Surrogate-model predictions

I4/mmm ZrAl3(001) on P-4m2 CdZnTe2(001) [zincblende (100)] by surrogate r²SCAN+rVV10 (remark: this method failed a lab check: work of separation) => work of interfacial separation 0.94 J m-2
Pm-3m SmRh(110) on Pnnm FeSe2(001) by surrogate r²SCAN+rVV10 (remark: this method failed a lab check: work of separation) => work of interfacial separation 2.22 J m-2